Surrogate-model predictions

estimated HSE06 predicts that B at a site normally held by Si adjacent to Re substituting for C in 4H-SiC has an energy released by the reaction B_Si(-1) + Re_C(+2) → B_Si–Re_C(+1) of 2.5 eV.
surrogate HSE06 predicts that Y on In's site next to interstitial Cu in bixbyite In2O3 (remark: shallow levels aren't counted) has a transition level for +3/+2 relative to the VBM of 0.27 eV.
surrogate HSE06 predicts that the F_O-Na_i pair in cubic Y2O3 has a reaction energy gain for F_O(-1) + Na_i(+1) → F_O–Na_i(0) of 0.62 eV.
estimated HSE06 predicts that the nearest-neighbour configuration of P on the O sublattice and one N atom in an interstitial position in theta-Al2O3 has a neutral complex dissociation energy of 2 eV.
surrogate HSE06 gives a single C atom replacing Si in the first coordination shell of the Ca_Si substitutional defect in low quartz (SiO2) (remark: shallow levels aren't counted) a -1/-2 thermodynamic level below the CBM of 4.33 eV.
ML-HSE06 predicts that a complex of a Ni_Si substitution and interstitial Ni in silicon has a reaction energy gain for Ni_Si(-1) + Ni_i(0) → Ni_Si–Ni_i(-1) of 0.64 eV.
ML-HSE06 gives a complex of C in place of one Hf atom and Ca substituting for Hf in monoclinic HfO2 (remark: shallow levels aren't counted) a +2/+1 thermodynamic level (from VBM) of 0.48 eV.
estimated HSE06 predicts that the -1 state of interstitially diffusing Bi in YOF (rhombohedral) has a kinetic barrier to long-range diffusion of 1.44 eV.